Machine-learning estimates, not calculations

Compound	Case	Method	Remark	Result
Hf0.5Zr0.5O2 in hafnia's polar orthorhombic form, with Hf and Zr in alternate (001) planes	C atom occupying an O site next to substitutional Na on the Zr sublattice	surrogate HSE06	-	binding energy (positive if they attract) (Fermi level at the host's own trapped hole's level) 2.17 eV
SiC	W_C + V_C complex with charge 0, 4H	ML-r2SCAN	-	hopping barrier for long-range diffusion 4.75 eV
alpha-quartz SiO2	Si vacancy beside As at an O site	surrogate HSE06	shallow levels aren't counted	ε(+2/+1) referenced to the valence band edge 1.72 eV
wurtzite AlN	substitutional nitrogen on the aluminum sublattice next to substitutional yttrium on the aluminum sublattice	surrogate HSE06	shallow levels aren't counted	transition level above valence band (-3/-4) 5.28 eV